Calculated results with some random noise added

approximate HSE06 run on monoclinic HfO2 (P21/c), Sc substituting for Hf paired with Sn at a Hf site finished: binding energy (positive if they attract) (Sc_Hf(-1) + Sn_Hf(-2) → Sc_Hf–Sn_Hf(-3)) = -0.12 eV
approximate HSE06 run on 4H-SiC, As on Si's site next to As on Si's site (remark: a level of As_Si–As_Si(0) may be missing) finished: pair binding energy (As_Si(+1) + As_Si(+1) + 2 e⁻ → As_Si–As_Si(0)) = 0.06 eV